Approximate values from a learned model for materials that may not exist (not first-principles results)

According to ML-hybrid DFT (HSE06), germanium(111) surface in Fd-3m (from the bulk band edges) has an E_vac − E_VBM of 5.0 eV.